Estimates for ideal, clean interfaces

Formula & Functional & Remark & Work of separation [J/m²] \\
\hline
P-6c2 BaTiSi3O9(0001) on Fm-3m CaF2(111) & surrogate r2SCAN+rVV10 & - & 1.09 \\
hcp Os (0001) on a cubic MgAu (110) substrate & surrogate r2SCAN+rVV10 & - & 3.08 \\
Fd-3m Bi2Ru2O7(110) on Pnnm CaCl2(010) & surrogate r2SCAN+rVV10 & this method failed a lab check: work of separation & 0.71 \\
1T-PtTe$_2$ (0001) on a monoclinic V$_2$O$_5$ (001) substrate & surrogate r2SCAN+rVV10 & this method failed a lab check: work of separation & 0.39 \\